Approximate values from a learned model for known or invented materials (not first-principles results).

ML-r2SCAN gives tetragonal FeIr₄Sn₂Ge in #123 an unscreened Drude ħω_p of 4.6 eV.

ML-r2SCAN predicts that LiGaSn2 in Cmcm has an unscreened Drude ħω_p of 5.7 eV.

ML-r2SCAN gives BaIr3PtB in P6/mmm an unscreened Drude ħω_p of 4.0 eV.

ML-r2SCAN gives orthorhombic Sr₂MgZn₃ in #69 an unscreened Drude ħω_p of 4.7 eV.

ML-r2SCAN gives rhombohedral SrMg₂Pt₄Zn in #166 an unscreened Drude ħω_p of 4.9 eV.

ML-r2SCAN predicts that tetragonal O₂LaNiC₄ in #115 has an unscreened Drude ħω_p of 2.0 eV.

ML-r2SCAN gives Mn3C2 in P21/m an unscreened Drude ħω_p of 2.6 eV.

ML-r2SCAN gives Hf4IrN2 in Cmcm an unscreened Drude ħω_p of 3.5 eV.

ML-r2SCAN gives cubic Y₄Ru₇Ge₆ in #229 an unscreened Drude ħω_p of 2.3 eV.

ML-r2SCAN gives monoclinic LuMn₂Y₆ in #12 an unscreened Drude ħω_p of 1.8 eV.

ML-r2SCAN gives In2IrZn16 in R3m an unscreened Drude ħω_p of 4.5 eV.

ML-r2SCAN gives Y3Cu4Al2 in C2/m an unscreened Drude ħω_p of 3.9 eV.

ML-r2SCAN predicts that Mo2CoAl4Si2 in I4/mmm has an unscreened Drude ħω_p of 3.4 eV.

ML-r2SCAN predicts that monoclinic La₃Ga₆AgAu₂ in #7 has an unscreened Drude ħω_p of 3.0 eV.

ML-r2SCAN predicts that orthorhombic Zr₅Rh₆Ag in #71 has an unscreened Drude ħω_p of 3.7 eV.

ML-r2SCAN predicts that tetragonal Ca₄InGa₇Si₈ in #115 has an unscreened Drude ħω_p of 5.0 eV.

ML-r2SCAN predicts that orthorhombic Pr₄Ga₃Si in #25 has an unscreened Drude ħω_p of 2.5 eV.

ML-r2SCAN gives orthorhombic AgPtCu₂Ga in #44 an unscreened Drude ħω_p of 6.8 eV.

ML-r2SCAN gives rhombohedral Sc₂Zr₁₅Ga₂ in #166 an unscreened Drude ħω_p of 2.2 eV.

ML-r2SCAN predicts that tetragonal YPd₂In₄ in #123 has an unscreened Drude ħω_p of 5.1 eV.

ML-r2SCAN gives hexagonal LaTlGa₁₂Ag₄ in #187 an unscreened Drude ħω_p of 5.2 eV.

ML-r2SCAN gives orthorhombic Mn₄MoCr₃ in #47 an unscreened Drude ħω_p of 3.8 eV.

ML-r2SCAN gives trigonal GdCaCu₂Si₂ in #164 an unscreened Drude ħω_p of 3.8 eV.

ML-r2SCAN predicts that orthorhombic Sr₄Ca₈Al₉Si₃ in #25 has an unscreened Drude ħω_p of 2.0 eV.

ML-r2SCAN gives orthorhombic FeMn₂GeB in #58 an unscreened Drude ħω_p of 2.9 eV.

ML-r2SCAN predicts that YFe3Si2 in P6/mmm has an unscreened Drude ħω_p of 1.8 eV.

ML-r2SCAN predicts that cubic W₆RhAu in #200 has an unscreened Drude ħω_p of 4.1 eV.

ML-r2SCAN gives La4VSn3 in Pmm2 an unscreened Drude ħω_p of 1.6 eV.

ML-r2SCAN gives cubic Ba₅Ti₆Ge₆ in #229 an unscreened Drude ħω_p of 1.5 eV.

ML-r2SCAN gives monoclinic Sc₃MnIn in #12 an unscreened Drude ħω_p of 2.1 eV.

ML-r2SCAN predicts that orthorhombic La₁₄Y₂Sn₃ in #36 has an unscreened Drude ħω_p of 1.7 eV.

ML-r2SCAN predicts that tetragonal Zn₃TiPd₁₂ in #123 has an unscreened Drude ħω_p of 4.2 eV.